All values below are estimates from a machine-learned model of what the named method would give, not calculations or measurements. Some random noise has been added.

Evaluating the interfacial dopant segregation energy for interstitial iron sitting between the Al (fcc) film and the Si(110) surface (remark: an idealized interface) with ML-r2SCAN gives about -2.9 eV.
For the chlorine interstitial at the Ge(110) face beneath a layer of PdH (remark: an idealized interface), the interfacial segregation energy expected from ML-r2SCAN is -3.22 eV.
With ML-r2SCAN, the bulk-to-interface transfer energy (dopant energy at the best interface site minus that in the semiconductor) for an interstitial silver atom placed at the a-ScTaO4-on-Si(100) interface (remark: an idealized interface; a learned potential made the glass) is about -1.7 eV.
Using ML-r2SCAN, we find that the interface segregation energy (lowest-energy interface site minus semiconductor bulk site) for substitutional aluminum on the Si site in the interfacial region of CoSi (FeSi type)/Si(111) (remark: an idealized interface) is -1.2 eV.
If ML-r2SCAN is used for a single boron atom replacing Si at the junction of Re2P and Si(100) (remark: an idealized interface), the resulting bulk-to-interface transfer energy (dopant energy at the best interface site minus that in the semiconductor) is -1.12 eV.
As for the silicon-on-Ge substitution at an interface site in the Sc/Ge(111) stack (remark: an idealized interface), the segregation energy (dopant energy at the best interface site minus that inside the semiconductor) with ML-r2SCAN comes out at 0.17 eV.
Method: ML-r2SCAN; property: bulk-to-interface transfer energy (dopant energy at the best interface site minus that in the semiconductor); structure: a single zirconium interstitial at the buried interface of a-Al0.5Ca0.5O0.91N0.23-covered Si3Ge(001) (remark: an idealized interface; a learned potential made the glass); value: about -0.94 eV.
For an extra nickel atom between lattice sites in the interfacial region of Sr5Si3 (relaxed from COD 8101453)/SiGe(100) (remark: an idealized interface), the interfacial dopant segregation energy expected from ML-r2SCAN is -1.18 eV.
In this work, the dopant segregation energy (best interface site relative to the semiconductor interior, negative if the interface is preferred) for phosphorus on a host lattice site at an interface site in the a-Al2Si2O7/Ge(100) stack (remark: an idealized interface; a learned potential made the glass) at the ML-r2SCAN level is -1.4 eV.
Property: segregation energy (minimum dopant energy over interface sites minus its energy within the semiconductor); system: Ir (fcc) on SiGe(110) with an interstitial zirconium atom at the interface (remark: an idealized interface); ML-r2SCAN value: -3.8 eV.
Using ML-r2SCAN, we find that the best-site segregation energy (interface minus semiconductor interior) for one oxygen atom in an interstitial position in the interfacial region of Au/Si(111) (remark: an idealized interface) is -0.2 eV.
